# Values estimated by a neural network for known or invented materials (not first-principles results)

| compound | case | method | remark | acceptor level (0/-) above E<sub>v</sub> [eV] |
|---|---|---|---|---|
| cubic boron nitride | O replacing N (O<sub>N</sub>) | ML-DD-RSH-CAM | further charges may be stable | 6.6 |